Estimated by a model fitted to DFT

Compound; Method; Remark; Work of separation [J/m^2]
ε-GaSe(0001) on a niobium pentoxide (100) substrate; estimated r2SCAN+rVV10; -; 0.27
Pd3S(110) on a bcc tungsten(100) substrate; estimated r2SCAN+rVV10; -; 4.72
bcc tungsten(110) on a LiC(011) substrate; estimated r2SCAN+rVV10; this method failed a lab check: work of separation; 1.97
nickel antimonide (10-10) on a hexagonal niobium nitride (10-11) substrate; estimated r2SCAN+rVV10; -; 2.43
LiTl(100) on a cadmium telluride (110) substrate; estimated r2SCAN+rVV10; this method failed a lab check: work of separation; 0.91
Sb2Te(0001) on a ruthenium aluminide (111) substrate; estimated r2SCAN+rVV10; -; 3.42
indium(101) on an iridium(110) substrate; estimated r2SCAN+rVV10; -; 3.71
Ta3AlC2(0001) on a diplatinum silicide (101) substrate; estimated r2SCAN+rVV10; -; 4.18